O in the Ni matrix (T = 850 K) / ML-r²SCAN / free energy of grain boundary segregation: -1.27 eV